Predictions of a model fitted to DFT for known or invented materials (not calculations).

When SrCu3O5 (space group P21/m) is calculated with ML-r²SCAN, the largest atom-resolved magnetic moment is 0.52 μB. We ran ML-HSE on Cu3Ta2O8 (space group P-1, No. 2) and found that its largest atom-resolved magnetic moment is 0.74 μB. We ran ML-HSE on Al2Mo3W5O27 (space group R-3m, No. 166) and found that its largest atom-resolved magnetic moment is 0.61 μB. We ran ML-r²SCAN+U on LiCuRuS4 (space group P-6m2, No. 187) and found that its largest atom-resolved magnetic moment is 0.76 μB.